Properties predicted by machine learning for known or invented materials (not simulated directly):

## Cs14Cd2O9 (space group P-3)
ML-r2SCAN results
effective mass of electrons: 0.45 m_e